Estimates, from a fitted model

Table. ML-estimated bulk modulus [GPa].
Eu2Zn6I4O7 47.8
Ca4ZrTi6Mo2O24 117
Be3N1.85C0.15 217
KF3 18.1
HfAu 158
FeSb (space group No. 62) 87
MnNbVN4 183
Hf4Co2O 171
Br50Pt2 (space group No. 118) 9.6
NiHBr 23.4
Ba2O4Ge 74
CeIr4P12 174
Cr2SiS4 47.2
Nb4In2O13 166
K2Er2S7 39.8
NaPO2 35.8
SmGd0.2Tb0.8O3 149
MoHfC2 284
Hf2Lu2O7 175
Rb2Fe2NiS4 28.5
Dy3Ni2O7 (space group No. 63) 163
Hf3Si2B12 223
RuO1.182S0.788 228